amorphous Ta92Ba8 oxide / ML-r2SCAN+rVV10 (remark: a learned potential made the glass) / Young's modulus: 85 GPa
amorphous Al0.5Mg0.28Zr0.22O1.47 / ML-r2SCAN+rVV10 (remark: a learned potential made the glass) / Young's modulus: 137 GPa